Values estimated by a neural network (not calculations):

Task: estimate the ML-HSE06 with spin–orbit coupling result for the junction between Ga0.75In0.25P and GaAs, coherently strained to (001)-oriented Al0.875Ga0.125As (remark: this method failed a lab check).
Answer: conduction band offset ΔEc (positive if lower in In0.25Ga0.75P) -0.26 eV

Task: estimate the ML-HSE06 with spin–orbit coupling result for AlP/Al0.8125Ga0.1875As0.4375P0.5625 on GaP(001) (remark: this method failed a lab check).
Answer: conduction band offset ΔEc (positive if lower in AlP) 0.16 eV

Q: What does ML-HSE06 with spin–orbit coupling give for In0.3125Al0.3125Ga0.375N/In0.1875Ga0.8125N on GaN(10−10) (remark: this method failed a lab check)?
A: The conduction band offset ΔEc (positive if lower in In0.3125Al0.3125Ga0.375N) is -0.04 eV.

Task: estimate the ML-HSE06 with spin–orbit coupling result for the junction between In0.625Ga0.375As0.875P0.125 and Ga0.875In0.125As, coherently strained to (001)-oriented InP (remark: this method failed a lab check).
Answer: conduction band offset ΔEc (positive if lower in In0.625Ga0.375As0.875P0.125) 0.13 eV

Task: estimate the ML-HSE06 with spin–orbit coupling result for the junction between Ge0.3125Si0.6875 and Sn0.125Si0.875, coherently strained to (001)-oriented Ge (remark: this method failed a lab check).
Answer: conduction band offset ΔEc (positive if lower in Si0.6875Ge0.3125) 0.03 eV

Task: estimate the ML-HSE06 with spin–orbit coupling result for InAs0.9375Sb0.0625/GaAs0.1875Sb0.8125 on InAs0.125P0.875(001) (remark: this method failed a lab check).
Answer: conduction band offset ΔEc (positive if lower in InAs0.9375Sb0.0625) 0.84 eV

Q: What does ML-HSE06 with spin–orbit coupling give for the junction between In0.6875Ga0.3125As0.875Sb0.125 and In0.125Al0.375Ga0.5Sb, coherently strained to (001)-oriented InP (remark: this method failed a lab check)?
A: The conduction band offset ΔEc (positive if lower in In0.6875Ga0.3125As0.875Sb0.125) is 0.98 eV.

Q: What does ML-HSE06 with spin–orbit coupling give for the junction between In0.3125Ga0.6875As0.75Sb0.25 and Al0.5In0.5As, coherently strained to (001)-oriented InAs (remark: this method failed a lab check)?
A: The conduction band offset ΔEc (positive if lower in In0.3125Ga0.6875As0.75Sb0.25) is 0.43 eV.

Q: What does ML-HSE06 with spin–orbit coupling give for the junction between AlSb and Al0.5Ga0.5As0.1875Sb0.8125, coherently strained to (001)-oriented GaSb (remark: this method failed a lab check)?
A: The conduction band offset ΔEc (positive if lower in AlSb) is -0.18 eV.

Q: What does ML-HSE06 with spin–orbit coupling give for In0.0625Ga0.9375Sb/GaSb on AlSb(001) (remark: this method failed a lab check)?
A: The conduction band offset ΔEc (positive if lower in In0.0625Ga0.9375Sb) is 0.07 eV.

Task: estimate the ML-HSE06 with spin–orbit coupling result for GaAs/Al0.5Ga0.5N on GaN(10−10) (remark: this method failed a lab check).
Answer: conduction band offset ΔEc (positive if lower in GaAs) 0.52 eV

Q: What does ML-HSE06 with spin–orbit coupling give for the junction between GaP0.625As0.375 and AlP, coherently strained to (001)-oriented GaAs (remark: this method failed a lab check)?
A: The conduction band offset ΔEc (positive if lower in GaAs0.375P0.625) is -0.54 eV.